Surrogate-model predictions

Formula  Theory  Remark  Work per unit area to separate the interface into two free surfaces [J/m^2]
hexagonal manganese antimonide (10-10) on a tetragonal CuMnAs(001) substrate  ML-predicted r2SCAN+rVV10  -  2.11
hexagonal Pt2Si3(0001) on a tetragonal pentatantalum trisilicide (110) substrate  ML-predicted r2SCAN+rVV10  -  3.64
bcc sodium(110) on a tetragonal Nb3Si(100) substrate  ML-predicted r2SCAN+rVV10  -  1.19
bcc molybdenum(100) on a fcc lead(111) substrate  ML-predicted r2SCAN+rVV10  -  2.71
hexagonal zinc(0001) on a β-BeO2H2(001) substrate  ML-predicted r2SCAN+rVV10  this method failed a lab check: work of separation  0.31
P-3m1 CaCd2P2(10-11) on I4/m Ba2CaWO6(110)  ML-predicted r2SCAN+rVV10  -  0.94
tetragonal dititanium nitride (210) on a β-Ta2N(0001) substrate  ML-predicted r2SCAN+rVV10  -  5.14
B20 PdGa(111) on a rhombohedral Pt3Te4(0001) substrate  ML-predicted r2SCAN+rVV10  -  1.65